Surrogate-model predictions (not calculations).

[ML-DFT-r2SCAN] (111) Al6Cr9Re2HgO44 surface (Pbcn): surface energy σ = 0.55 J m⁻²
[ML-DFT-HSE06] Zn2SnO4 (Cmmm), N on O's site (remark: further charges may be stable): (0/-) level relative to the valence band maximum = 1.13 eV